Surrogate-model predictions

Cmcm TaB(111) on Fm-3m ScSe(100) by ML-estimated r2SCAN+rVV10 -> interfacial work of separation 1.8 J/m^2
ScB12(100)/Pd(111) junction by ML-estimated r2SCAN+rVV10 -> interfacial work of separation 4.1 J/m^2
Im-3m Ir3Ge7(110) on P4/nmm LaOBr(001) by ML-estimated r2SCAN+rVV10 (remark: this method failed a lab check: work of separation) -> interfacial work of separation 0.4 J/m^2
P63mc CdSe(11-20) on P6/mmm Li3N(10-10) by ML-estimated r2SCAN+rVV10 -> interfacial work of separation 0.6 J/m^2
Tm(0001)/Ni2Ge(101) junction by ML-estimated r2SCAN+rVV10 -> interfacial work of separation 3.7 J/m^2
Im-3m Ta(100) on I41md NbP(101) by ML-estimated r2SCAN+rVV10 -> interfacial work of separation 4.6 J/m^2
P4/mmm FePt(101) on Imm2 Cu2GeTe3(010) by ML-estimated r2SCAN+rVV10 -> interfacial work of separation 1.6 J/m^2
Mn2Au(001)/monoclinic MoO2(10-1) junction by ML-estimated r2SCAN+rVV10 -> interfacial work of separation 2.4 J/m^2
TaP(103)/Ta2O5(110) junction by ML-estimated r2SCAN+rVV10 (remark: this method failed a lab check: work of separation) -> interfacial work of separation 0.9 J/m^2
Pm-3m Cu3Au(110) on Cmc21 Si2N2O(100) by ML-estimated r2SCAN+rVV10 (remark: this method failed a lab check: work of separation) -> interfacial work of separation 2.2 J/m^2
TiRu(110)/MgH2(110) junction by ML-estimated r2SCAN+rVV10 (remark: this method failed a lab check: work of separation) -> interfacial work of separation 2.3 J/m^2
ZnF2(100)/BaNiO3(11-20) junction by ML-estimated r2SCAN+rVV10 -> interfacial work of separation 1.4 J/m^2